Estimates for ideal, clean interfaces

At the ML-r2SCAN+rVV10 level, Fm-3m BaTe(100) covered by Pm-3m ScAl3(100) (remark: this method failed a lab check: work of separation) shows a W_sep of 0.53 J/m2.
According to ML-r2SCAN+rVV10, Fm-3m Na2Se(111) on P63mc AlN(0001)B has a W_sep of 1.33 J/m2.
According to ML-r2SCAN+rVV10, Pnma Ca2GeO4(010) covered by Fm-3m Rh(110) (remark: this method failed a lab check: work of separation) has a W_sep of 1.29 J/m2.
According to ML-r2SCAN+rVV10, Fm-3m HfN(100) on Pm-3m TbHg(100) has a W_sep of 2.4 J/m2.
According to ML-r2SCAN+rVV10, P-3m1 Ag2F(01-11) covered by P-62m Pt2Ge(11-21) has a W_sep of 1.68 J/m2.
According to ML-r2SCAN+rVV10, the CuZn(110)/orthorhombic perovskite-structured YAlO3(010) interface (remark: this method failed a lab check: a work of adhesion's change between two substrates) has a W_sep of 1.78 J/m2.
According to ML-r2SCAN+rVV10, Cmcm Pd3Te2(010) covered by P6_3/mmc AlTi4N3(0001) has a W_sep of 3.74 J/m2.
According to ML-r2SCAN+rVV10, R-3c Ga2O3(10-11) covered by R-3c Fe2O3(10-11) has a W_sep of 2.74 J/m2.
According to ML-r2SCAN+rVV10, Pm-3m Ni3Si(111) on Ibam V6Si5(110) has a W_sep of 4.28 J/m2.
According to ML-r2SCAN+rVV10, Fm-3m ThO2(111) covered by P4/mmm CuAu(001) (remark: this method failed a lab check: work of separation) has a W_sep of 1.3 J/m2.
At the ML-r2SCAN+rVV10 level, F-43m AlP(100) covered by I-4 Zr3Te(110) (remark: this method failed a lab check: work of separation) shows a W_sep of 3.45 J/m2.
According to ML-r2SCAN+rVV10, Fm-3m BaF2(111) covered by I4/mmm Tb2O2Te(103) has a W_sep of 0.73 J/m2.
According to ML-r2SCAN+rVV10, Pmn21 WTe2(001) on F-43m CdTe(110) (remark: this method failed a lab check: work of separation) has a W_sep of 0.22 J/m2.
According to ML-r2SCAN+rVV10, Pnma BaCO3(001) covered by C2/c BiVO4(110) has a W_sep of 0.76 J/m2.
According to ML-r2SCAN+rVV10, C2/c LuNbO4(010) covered by F-43m ZnS(110) has a W_sep of 0.49 J/m2.
At the ML-r2SCAN+rVV10 level, R-3m BaTiF6(11-20) covered by Fm-3m CaO(100) shows a W_sep of 0.51 J/m2.